Machine-learning estimates for materials that may not exist (not first-principles results)

Crystal  Functional  Remark  Valence band offset Ev(first layer) − Ev(second layer) [eV]
Sr0.5Pb0.5Hf0.25Ti0.75O3/K0.5Ag0.5NbO3 on SrTiO3(001)  an ML model of a dielectric-dependent hybrid with spin–orbit coupling  this method failed a lab check  0.6
β-Al0.5In0.25Ga1.25O3/β-Al0.75Ga1.25O3 interface, coherently strained to (010)-oriented β-Al0.75In0.5Ga0.75O3  an ML model of a dielectric-dependent hybrid with spin–orbit coupling  this method failed a lab check  0.1
SrHf0.5Ti0.5O3/La0.5Y0.5Al0.25Sc0.75O3 interface, coherently strained to (001)-oriented KNbO3  an ML model of a dielectric-dependent hybrid with spin–orbit coupling  this method failed a lab check  -0.2
β-Al1.25In0.25Ga0.5O3/β-Al1.25Ga0.75O3 interface, coherently strained to (001)-oriented β-Ga2O3  an ML model of a dielectric-dependent hybrid with spin–orbit coupling  this method failed a lab check  0.0
KNbO3/K0.5Ag0.5Ta0.5Nb0.5O3 interface, coherently strained to (001)-oriented La0.5Y0.5ScO3  an ML model of a dielectric-dependent hybrid with spin–orbit coupling  this method failed a lab check  -0.1
K0.5Ag0.5TaO3/YInO3 interface, coherently strained to (001)-oriented KTaO3  an ML model of a dielectric-dependent hybrid with spin–orbit coupling  this method failed a lab check  0.1
PbZr0.5Ti0.5O3/PbZr0.75Sn0.25O3 interface, coherently strained to (001)-oriented LaAl0.5Y0.5O3  an ML model of a dielectric-dependent hybrid with spin–orbit coupling  this method failed a lab check  0.2
LaAlO3/NaTaO3 interface, coherently strained to (001)-oriented LaAlO3  an ML model of a dielectric-dependent hybrid with spin–orbit coupling  this method failed a lab check  0.3
NaTa0.25Sb0.75O3/Ba0.5Sr0.5ZrO3 interface, coherently strained to (001)-oriented KTaO3  an ML model of a dielectric-dependent hybrid with spin–orbit coupling  this method failed a lab check  -0.2
KTaO3/K0.5Na0.5TaO3 interface, coherently strained to (001)-oriented CaTiO3  an ML model of a dielectric-dependent hybrid with spin–orbit coupling  this method failed a lab check  0.0
SrZr0.75Sn0.25O3/Ba0.5Ca0.5Zr0.25Hf0.75O3 interface, coherently strained to (001)-oriented KSbO3  an ML model of a dielectric-dependent hybrid with spin–orbit coupling  this method failed a lab check  -0.1
Sr0.5Ca0.5SnO3/KNbO3 on CaZr0.5Ge0.5O3(001)  an ML model of a dielectric-dependent hybrid with spin–orbit coupling  this method failed a lab check  -0.7
Ba0.5Pb0.5TiO3/KTa0.25Nb0.75O3 interface, coherently strained to (001)-oriented BaSnO3  an ML model of a dielectric-dependent hybrid with spin–orbit coupling  this method failed a lab check  0.5
NaTa0.5Sb0.5O3/KNbO3 interface, coherently strained to (001)-oriented KTaO3  an ML model of a dielectric-dependent hybrid with spin–orbit coupling  this method failed a lab check  -0.5
LaAl0.25Sc0.75O3/NaSbO3 interface, coherently strained to (001)-oriented PrScO3  an ML model of a dielectric-dependent hybrid with spin–orbit coupling  this method failed a lab check  0.4
NaNbO3/Ga0.5Bi0.5Al0.25Lu0.75O3 interface, coherently strained to (001)-oriented KNbO3  an ML model of a dielectric-dependent hybrid with spin–orbit coupling  this method failed a lab check  -0.8
PbTiO3/KNbO3 interface, coherently strained to (001)-oriented K0.5Na0.5TaO3  an ML model of a dielectric-dependent hybrid with spin–orbit coupling  this method failed a lab check  1.1
β-Al1.5In0.25Ga0.25O3/β-Al0.75In0.25GaO3 interface, coherently strained to (010)-oriented β-Al0.25Ga1.75O3  an ML model of a dielectric-dependent hybrid with spin–orbit coupling  this method failed a lab check  -0.2
β-Al1.5Ga0.5O3/β-Al0.75Ga1.25O3 interface, coherently strained to (010)-oriented β-Al0.5In0.25Ga1.25O3  an ML model of a dielectric-dependent hybrid with spin–orbit coupling  this method failed a lab check  -0.2
β-Ga2O3/β-Al1.25In0.5Ga0.25O3 interface, coherently strained to (−201)-oriented β-Al1.5In0.5O3  an ML model of a dielectric-dependent hybrid with spin–orbit coupling  this method failed a lab check  -0.1
Ba0.5Pb0.5TiO3/LaAl0.5Y0.5O3 interface, coherently strained to (001)-oriented SrTiO3  an ML model of a dielectric-dependent hybrid with spin–orbit coupling  this method failed a lab check  1.1
β-Al0.75In0.5Ga0.75O3/β-Al0.75In0.25GaO3 interface, coherently strained to (001)-oriented β-Al0.25Ga1.75O3  an ML model of a dielectric-dependent hybrid with spin–orbit coupling  this method failed a lab check  0.2
Ba0.5Sr0.5Hf0.25Sn0.75O3/SrTiO3 on K0.5Na0.5NbO3(001)  an ML model of a dielectric-dependent hybrid with spin–orbit coupling  this method failed a lab check  -0.9
β-Al0.5In0.25Ga1.25O3/β-Al1.5In0.25Ga0.25O3 on β-Al0.5In0.5GaO3(010)  an ML model of a dielectric-dependent hybrid with spin–orbit coupling  this method failed a lab check  0.3
KTaO3/K0.5Na0.5Nb0.5Sb0.5O3 interface, coherently strained to (001)-oriented CaZrO3  an ML model of a dielectric-dependent hybrid with spin–orbit coupling  this method failed a lab check  0.2
Ba0.5Sr0.5HfO3/KTa0.25Nb0.75O3 interface, coherently strained to (001)-oriented Ba0.5Sr0.5TiO3  an ML model of a dielectric-dependent hybrid with spin–orbit coupling  this method failed a lab check  -0.2
β-Al0.75In0.25GaO3/β-Al0.5In0.5GaO3 interface, coherently strained to (010)-oriented β-In0.25Ga1.75O3  an ML model of a dielectric-dependent hybrid with spin–orbit coupling  this method failed a lab check  -0.2
Na0.5Ag0.5TaO3/KTaO3 on KTaO3(001)  an ML model of a dielectric-dependent hybrid with spin–orbit coupling  this method failed a lab check  0.5
β-Al0.75Ga1.25O3/β-Al1.5Ga0.5O3 on β-AlGaO3(−201)  an ML model of a dielectric-dependent hybrid with spin–orbit coupling  this method failed a lab check  0.3
β-AlSc0.25Ga0.75O3/β-Al1.5Ga0.5O3 interface, coherently strained to (−201)-oriented β-Al1.5In0.25Ga0.25O3  an ML model of a dielectric-dependent hybrid with spin–orbit coupling  this method failed a lab check  0.2
β-Al1.5In0.5O3/β-Al0.5Ga1.5O3 interface, coherently strained to (010)-oriented β-Ga2O3  an ML model of a dielectric-dependent hybrid with spin–orbit coupling  this method failed a lab check  -0.3
NaNbO3/K0.5Na0.5Ta0.25Nb0.75O3 interface, coherently strained to (001)-oriented CaZrO3  an ML model of a dielectric-dependent hybrid with spin–orbit coupling  this method failed a lab check  0.0